Rough figures, taken from calculations and perturbed at random.

Note that the approximate HSE06 transition level above valence band (-2/-3) for Hf on Y's site next to a vacancy of O in cubic Y2O3 (Ia-3) (remark: at or just beyond a band edge in HSE06) is about 5.64 eV.
Result for the B_Al–V_N pair in aluminium nitride (AlN) (remark: B_Al–v_N can rearrange into a lower defect), approximate r²SCAN level, transition level above valence band (+3/+2): 0.2 eV.
Result for the Mg_Si–P_C pair in 4H-carborundum (P63mc), approximate HSE06 level, transition level above valence band (+2/+1): about 0.2 eV.
For the transition level above valence band (0/-1) for the Ge_Al–V_Al pair in corundum (aluminum(III) oxide) (remark: Ge_Al–v_Al can rearrange into a lower defect), the approximate PBE0 value is about 1.68 eV.
In this work, the transition level above valence band (+4/+2) for Al on Ga's site next to C on O's site in beta-Ga2O3 (C2/m) (remark: Al_Ga–C_O(+4) has rearranged away from the named sites; Al_Ga–C_O(+2) has rearranged away from the named sites; the host may rearrange around Al_Ga–C_O(+2)) at the approximate PBE0 level is about 2.9 eV.
Within the approximate r²SCAN approximation, the transition level above valence band (-2/-3) for the Mn_Ga–V_Ga pair in gallium mononitride (GaN) takes the value 2.3 eV.
Based on approximate r²SCAN, the transition level above valence band (+1/0) for the F_S–Se_S pair in molybdenite (moly disulfide) (P63/mmc) (remark: F_S–Se_S(0) has its parts in two layers) is estimated at about 0.06 eV.
Density functional theory with approximate HSE06 puts the transition level above valence band (-1/-2) for a vacancy of O next to a vacancy of O in theta-Al2O3 (C2/m) (remark: at or just beyond a band edge in HSE06) at about 6.0 eV.
The entry for the La_Al–Si_Al pair in sapphire (aluminum(III) oxide) (remark: some electrons of La_Al–Si_Al(-3) may be the host's own) records the approximate HSE06 transition level above valence band (-1/-3) as about 7.60 eV.
For a W_Hf center in baddeleyite-type hafnium(IV) oxide, approximate HSE06 gives the transition level above valence band (0/-1) as 4.8 eV.
The predicted transition level above valence band (0/-1) for the Ge_Si–C_i pair in 4H-carborundum, using approximate r²SCAN, is about 1.87 eV.
Checked the approximate r²SCAN transition level above valence band (+3/+1) for the C_N–P_N pair in gallium mononitride (GaN) and got about -0.5 eV.
For reference, the approximate r²SCAN transition level above valence band (-1/-2) for the B_Si–V_Ge pair in zinc-blende Si0.5Ge0.5 (F-43m, alloy with ordered site occupancy) (remark: B_Si–v_Ge(-1) can rearrange into a lower defect; B_Si–v_Ge(-2) can rearrange into a lower defect) is 0.9 eV.
For a V_O center in α-aluminum(III) oxide (R-3c), we find the approximate PBE0 transition level above valence band (+1/0) to be about 4.27 eV.
For the transition level above valence band (+2/+1) for a Mn_i center in elemental silicon (Si), the approximate r²SCAN value is about -0.32 eV.
